Estimated by a model fitted to DFT

Within ML-r²SCAN+rVV10, P-6m2 ZrTe(10-11) on I4/m CsAgO(101) (remark: this method failed a lab check: work of separation) is found to have a work of separation of 1.26 J/m².

cubic ZnSe(110) covered by cubic Ti3InN(100) was studied in ML-r²SCAN+rVV10 (remark: this method failed a lab check: work of separation), where its work of separation equals 1.64 J/m².

Pm-3m ZrRh3(110) on Pm-3m TiRe(100) was studied in ML-r²SCAN+rVV10, where its work of separation equals 5.42 J/m².

cubic GaSb(110) covered by tetragonal WSi2(101) was studied in ML-r²SCAN+rVV10 (remark: this method failed a lab check: work of separation), where its work of separation equals 1.4 J/m².

Within ML-r²SCAN+rVV10, trigonal CaMg2As2(10-11) covered by orthorhombic Ni3B(001) (remark: this method failed a lab check: work of separation) is found to have a work of separation of 2 J/m².

Within ML-r²SCAN+rVV10, hexagonal VB2(10-12) covered by cubic Au(110) is found to have a work of separation of 3.18 J/m².

orthorhombic YSi(010) covered by orthorhombic PdSi(011) was studied in ML-r²SCAN+rVV10, where its work of separation equals 2.28 J/m².

Pbcn Mo2C(010) on P42/mcm AgTaF6(001) was studied in ML-r²SCAN+rVV10 (remark: this method failed a lab check: work of separation), where its work of separation equals 1.61 J/m².

hexagonal Ru(10-10) covered by hexagonal NbB2(0001) was studied in ML-r²SCAN+rVV10, where its work of separation equals 6.07 J/m².

Within ML-r²SCAN+rVV10, Pt(111)/Na2O(111) (antifluorite type) (remark: this method failed a lab check: a work of adhesion's change between two substrates) is found to have a work of separation of 0.83 J/m².

Pm-3m TbHg(110) on R-3m NiCl2(0001) was studied in ML-r²SCAN+rVV10 (remark: this method failed a lab check: work of separation), where its work of separation equals 0.86 J/m².

Within ML-r²SCAN+rVV10, I4/m Nb5Se4(110) on R3m Ga3PO7(11-20) (remark: this method failed a lab check: work of separation) is found to have a work of separation of 1.67 J/m².

tetragonal MoO2(001) covered by monoclinic TaAs2(20-1) was studied in ML-r²SCAN+rVV10, where its work of separation equals 1.68 J/m².

Within ML-r²SCAN+rVV10, I4/mmm NbPd3(112) on R-3m As(0001) is found to have a work of separation of 1.71 J/m².

trigonal Sb2Te(0001) covered by hexagonal TaB2(10-12) was studied in ML-r²SCAN+rVV10, where its work of separation equals 1.54 J/m².

Within ML-r²SCAN+rVV10, orthorhombic Ca2SiO4(010) covered by rhombohedral RbHoS2(10-14) is found to have a work of separation of 0.9 J/m².

Within ML-r²SCAN+rVV10, Ir(001)/YAlO3(100) (orthorhombic perovskite type) (remark: this method failed a lab check: a work of adhesion's change between two substrates) is found to have a work of separation of 1.57 J/m².

hexagonal ZrB2(0001) covered by rhombohedral Pt3Te4(0001) was studied in ML-r²SCAN+rVV10, where its work of separation equals 2.47 J/m².

Within ML-r²SCAN+rVV10, cubic ZnSe2(110) covered by hexagonal NbSe2(0001) (remark: this method failed a lab check: work of separation) is found to have a work of separation of 0.31 J/m².

Ce(001)/SrO-terminated SrTiO3(001) (cubic perovskite type) was studied in ML-r²SCAN+rVV10 (remark: this method failed a lab check: a work of adhesion's change between two substrates), where its work of separation equals 1.33 J/m².

Within ML-r²SCAN+rVV10, Sr(001)/Al-terminated Ti3AlC2(0001) (312 MAX type) (remark: this method has passed no lab check, and failed one on pairs that react) is found to have a work of separation of 1.38 J/m².

Within ML-r²SCAN+rVV10, tetragonal In(110) covered by tetragonal MoSi2(110) is found to have a work of separation of 1.73 J/m².

Within ML-r²SCAN+rVV10, tetragonal V3B2(100) covered by monoclinic Ni5Ge3(100) is found to have a work of separation of 5.22 J/m².

Within ML-r²SCAN+rVV10, cubic KMgF3(100) covered by orthorhombic ZrPtGe(100) (remark: this method failed a lab check: work of separation) is found to have a work of separation of 1.24 J/m².